Surrogate-model predictions

Within ML-predicted HSE06, the Mn interstitial and an empty In lattice site on neighbouring sites in zinc-blende InP is found to have a Fermi-level-dependent binding energy at the conduction band's bottom of 1.78 eV.